Estimated by a model fitted to DFT

Compound; Space group; Case; Functional; Result
HfO2; Pca21; C migration by the vacancy mechanism, polar orthorhombic, on Hf's site, paired with a vacancy of Hf, charge -4; estimated r2SCAN; migration barrier 3.02 eV
carborundum; P63mc; interstitial Ni diffusion, 4H, charge state +2; ML-estimated HSE06; migration barrier 2.37 eV
alpha-aluminum(III) oxide; R-3c; Mo_Al–Na_Al; ML-HSE06; binding energy (positive if they attract) (Mo_Al(+1) + Na_Al(-2) → Mo_Al–Na_Al(-1)) 1.15 eV
ZrO2; P42/nmc; Fe migration by the interstitial mechanism, tetragonal, charge +3; ML-predicted r2SCAN; migration barrier 2.22 eV